These calculated values have been blurred a little, so none is exact

approximate HSE06 run on o-HfO2 [Pca21], Sr at a Hf site next to Zr substituting for Hf finished: association energy for Sr_Hf(0) + Zr_Hf(0) → Sr_Hf–Zr_Hf(0) = 0.12 eV